Rough figures, taken from calculations and perturbed at random

formula	symmetry	system	theory	remark	result
monoclinic ZrO2	P2_1/c, #14	oxygen divacancy	approximate hybrid DFT (HSE06)	-	pair binding energy for V_O• + V_O• ⇌ (V_O–V_O)•• (energy released on pairing) -0.75 eV
hexagonal BN	-	zirconium hopping between interstitial positions, doubly positive, unpaired electrons: 2	approximate DFT (r2SCAN)	-	(0 0 1) in-plane migration barrier 1.24 eV
wurtzite AlN	P6_3mc, #186	complex formed by calcium incorporated on the aluminum sublattice and germanium incorporated on the aluminum sublattice	approximate hybrid DFT (HSE06)	-	charge-state transition level (+1/0) under the CBM 5.16 eV
HfZrO4	Pc	Sc on Hf's site next to Y on Hf's site, an ordered alloy	approximate hybrid DFT (HSE06)	-	charge-state transition level (0/-2) referenced to the VBM 1.14 eV
monoclinic HfO2	-	complex formed by magnesium incorporated on the hafnium sublattice and titanium incorporated on the hafnium sublattice	approximate hybrid DFT (HSE06)	Mg_Hf–Ti_Hf(-4) may not be converged	pair binding energy for Mg_Hf′′ + Ti_Hf′′ ⇌ (Mg_Hf–Ti_Hf)′′′′ (energy released on pairing) -0.96 eV
rhombohedral LaAlO3	R-3c	Mg on Al's site next to N on O's site	approximate hybrid DFT (HSE06)	-	charge-state transition level (+4/+3) referenced to the VBM 0.5 eV
beta-Ga2O3	-	complex formed by germanium incorporated on the gallium sublattice and a missing oxygen atom	approximate hybrid DFT (HSE06)	at or just beyond a band edge in HSE06	charge-state transition level (+1/-1) referenced to the VBM 4.24 eV
alpha-Al2O3	R-3c, #167	complex formed by carbon incorporated on the aluminum sublattice and a hydrogen interstitial defect	approximate hybrid DFT (HSE06)	C_Al–H_i(-2) has rearranged away from the named sites; the host may rearrange around C_Al–H_i(-3)	charge-state transition level (-2/-3) referenced to the VBM 6.43 eV
4H-SiC	P63mc	Be on Si's site next to vanadium (V, which isn't a vacancy) on Si's site	approximate hybrid DFT (HSE06)	-	charge-state transition level (0/-1) referenced to the VBM 0.81 eV
diamond cubic Si	-	complex formed by a boron substitutional and an oxygen interstitial defect	approximate hybrid DFT (HSE06)	-	pair binding energy for E_F at the VBM (energy released on pairing) 0.12 eV